Machine-learning estimates, not calculations

| formula | functional | remark | result |
|---|---|---|---|
| Ta2Si(112) covered by Ce(111) | surrogate r2SCAN+rVV10 | this method has passed no lab check, and failed one on pairs that react | separation work 3.34 J m-2 |
| I4/mcm Ir3Si(001) on P21/m HfSe3(001) | surrogate r2SCAN+rVV10 | this method failed a lab check: work of separation | ideal work of separation (W_sep) 1.6 J m-2 |
| BN(110) (F-43m) covered by CoPt(001) (P4/mmm) | surrogate r2SCAN+rVV10 | this method failed a lab check: work of separation | ideal work of separation (W_sep) 2.5 J m-2 |
| Rh(100) (Fm-3m) covered by Nb6C5(11-1) (C2/m) | surrogate r2SCAN+rVV10 | - | ideal work of separation (W_sep) 4.6 J m-2 |
| Cmcm Zr3AlN(001) on Cm B4C(010) | surrogate r2SCAN+rVV10 | this method failed a lab check: work of separation | ideal work of separation (W_sep) 4.19 J m-2 |
| PdSb2(100) (Pa-3) covered by Zr2Ni(110) (I4/mcm) | surrogate r2SCAN+rVV10 | - | ideal work of separation (W_sep) 2.95 J m-2 |
| LaCuO3(11-20) (R-3c) covered by SrPd2(110) (Fd-3m) | surrogate r2SCAN+rVV10 | - | ideal work of separation (W_sep) 2.56 J m-2 |
| B(10-11) (R-3m) covered by GaBO3(10-11) (R-3c) | surrogate r2SCAN+rVV10 | - | ideal work of separation (W_sep) 2.12 J m-2 |
| SrNiF6(11-20) (R-3m) covered by TlF3(010) (Pnma) | surrogate r2SCAN+rVV10 | - | ideal work of separation (W_sep) 0.19 J m-2 |
| Sc3InN(110) (Pm-3m) covered by NbAs(101) (I4_1md) | surrogate r2SCAN+rVV10 | - | ideal work of separation (W_sep) 2.69 J m-2 |
| Pnma Cr3C2(101) on P63/mcm Y5Ge3(10-10) | surrogate r2SCAN+rVV10 | - | ideal work of separation (W_sep) 3.21 J m-2 |
| GaP(111)B (F-43m) covered by La(0001) (P6_3/mmc) | surrogate r2SCAN+rVV10 | this method failed a lab check: work of separation | ideal work of separation (W_sep) 2.63 J m-2 |
| R-3m CuGaO2(11-20) on P63/m Ba4Ta2O9(10-12) | surrogate r2SCAN+rVV10 | - | ideal work of separation (W_sep) 1.13 J m-2 |
| LaSb(100) (Fm-3m) covered by PaN(111) (Fm-3m) | surrogate r2SCAN+rVV10 | - | ideal work of separation (W_sep) 1.75 J m-2 |
| KAuO2(001) (Pmmm) covered by MgV2O6(001) (C2/m) | surrogate r2SCAN+rVV10 | - | ideal work of separation (W_sep) 0.33 J m-2 |
| Ni3Si(110) (Pm-3m) covered by Ti3O(10-10) (P-31c) | surrogate r2SCAN+rVV10 | - | ideal work of separation (W_sep) 4.66 J m-2 |
| Sb2Te(0001) (P-3m1) covered by YGa2(0001) (P6/mmm) | surrogate r2SCAN+rVV10 | - | ideal work of separation (W_sep) 2.12 J m-2 |
| Fm-3m YH2(111) on P6/mmm ScB2(0001) | surrogate r2SCAN+rVV10 | - | ideal work of separation (W_sep) 3.41 J m-2 |
| SrZnO2(001) (Pnma) covered by RhTe(10-10) (P6_3/mmc) | surrogate r2SCAN+rVV10 | this method failed a lab check: work of separation | ideal work of separation (W_sep) 0.75 J m-2 |
| CuMnAs(001) (P4/nmm) covered by BaNb4O6(001) (P4/mmm) | surrogate r2SCAN+rVV10 | - | ideal work of separation (W_sep) 1.48 J m-2 |
| RbTmO2(10-14) (R-3m) covered by LiI(111) (Fm-3m) | surrogate r2SCAN+rVV10 | - | ideal work of separation (W_sep) 0.74 J m-2 |
| Ru(10-11) (P6_3/mmc) covered by YSi2(10-11) (P6/mmm) | surrogate r2SCAN+rVV10 | - | ideal work of separation (W_sep) 3.91 J m-2 |
| V2O5(001) covered by Cr(110) | surrogate r2SCAN+rVV10 | this method failed a lab check: a work of adhesion's change between two substrates | separation work 2.17 J m-2 |
| HfB2(11-20) (P6/mmm) covered by Pd(100) (Fm-3m) | surrogate r2SCAN+rVV10 | - | ideal work of separation (W_sep) 4.74 J m-2 |